Estimated by a model fitted to DFT

According to ML-estimated HSE06, Te on O's site next to Te on O's site in wurtzite ZnO (remark: shallow levels aren't counted) has an energy of the +2/+1 transition above the valence band top of 0.83 eV.